Calculated results with some random noise added

beta-Ga2O3, Al on Ga's site next to interstitial Ga / approximate HSE06 / energy gain upon Al_Ga(0) + Ga_i(+1) → Al_Ga–Ga_i(+1): 0.32 eV
Sc2O3, +2 state of interstitial Mo atoms, bixbyite, unpaired electrons: 2 / approximate r2SCAN / migration enthalpy (in all three dimensions): 2.27 eV
Cu (Fm-3m), interstitial fluorine diffusion, fcc / approximate r2SCAN / activation energy for migration (in all three dimensions): 0.47 eV
wurtzite BeO, interstitial K in charge state +1 / approximate HSE06 / migration barrier (within the (0 0 1) plane): 1.08 eV